ML-DFT-HSE06 predicts that substitutional Li on the Sr site in AsOSbSr₄ [No. 107] (remark: further charges may be stable) has a transition level above valence band (0/-1) of 0.05 eV.

ML-DFT-r2SCAN gives AsB₂Ba₂Ga₄P₅ [No. 82] an electronic permittivity by r2SCAN of 11.4.